Output of a DFT surrogate for possibly hypothetical materials:

Compound; Symmetry; Case; Functional; Formation energy of a pair of neighbouring anti-site defects [eV]
GeTe2; No. 137; Ge–Te antisite pair, charge: 0; ML-r2SCAN+rVV10; 1.49
NbGe2IrRu2; No. 6; Ge–Nb antisite pair, charge: 0; ML-r2SCAN meta-GGA; 1.40
Ti2Pd3Cu3; R32; Ti and Pd on each other's sites, charge: 0; ML-r2SCAN meta-GGA; 0.81
Ba6Mn5O15; No. 155; Ba–Mn antisite pair, charge: 0; ML-r2SCAN+U; 4.57
Sc4TaRh5; No. 123; Sc–Ta antisite pair, charge: 0; ML-r2SCAN meta-GGA; -0.20
Li2Cr2O7; Fdd2; Li and Cr on each other's sites, charge: 0; ML-r2SCAN meta-GGA; 3.42
BeSn2N2; P1; Be and Sn on each other's sites, charge: 0; ML-r2SCAN+rVV10; 1.70
BaTeO3; No. 140; Ba–Te antisite pair, charge: 0; ML-r2SCAN meta-GGA; 3.63